Machine-learning estimates, not calculations

- lithium sulfide (111)/silver aluminum selenide (110) interface: estimated r2SCAN+rVV10 W_sep 0.32 J m⁻²
- Fm-3m BaF2(111) on I-42d CdSnAs2(110): estimated r2SCAN+rVV10 W_sep 0.31 J m⁻²